Rough figures, taken from calculations and perturbed at random.

For the charge-state transition level (0/+) under the CBM for the C–Co complex (C$_{Si}$–Co$_{i}$) in diamond cubic Si (Fd$\bar{3}$m, cubic), the approximate DFT-HSE06 value is about 1.07 eV.
Modelling the Li–Sn complex (Li$_{Ga}$–Sn$_{Ga}$) in monoclinic Ga$_2$O$_3$ with approximate DFT-HSE06, one finds that the charge-state transition level (-/0) under the CBM is 3.05 eV.
The table lists the approximate DFT-HSE06 charge-state transition level (2-/-) under the CBM for In on Sn's site next to Zn on Sn's site in rutile SnO2 (P42/mnm) (remark: the host may rearrange around In_Sn–Zn_Sn(-1)) as about 1.1 eV.
In the case of the Sc–W complex (Sc$_{Hf}$–W$_{Hf}$) in monoclinic HfO$_2$, the charge-state transition level (2-/-) under the CBM from approximate DFT-HSE06 is about 1.1 eV.
The table lists the approximate DFT-HSE06 charge-state transition level (2-/0) under the CBM for the C–Mg complex (C$_{B}$–Mg$_{B}$) in c-BN as about 0.05 eV.
